Within ML-r²SCAN, Eu3Sc2Mn3O14 [I4/mmm] is found to have a formation energy of -2.78 eV per atom.

Within ML-r²SCAN+rVV10, a (001)-oriented surface of Cd4TeSe2S [P-4m2] is found to have a surface energy γ of 0.52 J/m2.